Predictions of a model fitted to DFT for materials that may not exist (not calculations).

ML-r²SCAN+rVV10 and r²SCAN predicts that Ag6NbVSe8 [P-4m2] has a band center of the strongest IR absorption of 295 1/cm.